Estimates, from a fitted model

For each compound: ML-estimated enthalpy of formation [eV/atom]; ML-estimated Debye temperature [K]; ML-estimated melting point [K]
PdCr2O4 = -1.89 473 2000
V2P5 = -0.54 585 1500
Ba3B2 = -0.22 142 1200
Al2.6Fe0.4O4 = -3.24 839 2000
Cd3Te2O9 = -1.32 379 1400
CePt2 = -1.05 223 2100
KMg13BPt = -0.13 338 910
Fe3As = -0.13 320 1200
LiCd = -0.28 226 790
Nd0.95La0.05O = -3.03 354 2600
CsAlH4 (I41/a, No. 88) = -0.31 189 530
Sr3Co = 0.05 145 840
LiHCl2 = -1.39 277 370
Ca10P3WN5 = -1.09 395 1700
RbNa2CdCl5 = -1.91 194 790
Be3CuS3SeO15 = -1.81 427 960
AgZnBrO = -0.99 162 990
Eu9Ag5O14 = -2.52 294 1800
DyBiI3Cl3 = -1.33 125 800
K1.14Mg1.83Sc4.69Y0.05Ge1.23O12 = -3.31 583 2000
ZrSi2Bi3S8Cl5 = -0.98 195 890
Sc2SeF12 = -2.96 271 530
ErFe3B7O15 = -2.58 698 1500
Rb9TlTe5 = -1.09 118 990